Compound	Symmetry	Case	Functional	Remark	Result
Pt2Ga	Fm-3m	(211) facet	ML-DFT-r2SCAN	-	E_surf 1.6 J m-2
amorphous Ca91Ta9 oxide	-	-	ML-r2SCAN with HSE06's shift	a learned potential made the glass; this method failed a lab check	predicted optical band gap Eg from the Tauc plot 4.6 eV